Learned estimates of DFT results for real and hypothetical materials.

TbHg(100)/Sb₂AsS₂(201̄)
functional: ML-r²SCAN+rVV10 with HSE06 band edges
remark: this method failed a lab check; 4f levels left out
electron barrier height: 0.20 eV

Ti₂AlN(0001)/ZnWO₄(010)
functional: ML-r²SCAN+rVV10 with HSE06 band edges
remark: this method failed a lab check
electron barrier height: 0.27 eV

P42/mnm RuO2(100) on I41/amd TbPO4(110)
functional: ML-r²SCAN+rVV10 with HSE06 band edges
remark: this method failed a lab check; 4f levels left out
electron barrier height: 4.90 eV

Cu(111)/Rb₂Te(110), lattice match 3
functional: ML-r²SCAN+rVV10 with HSE06 band edges
remark: this method failed a lab check
electron barrier height: 0.47 eV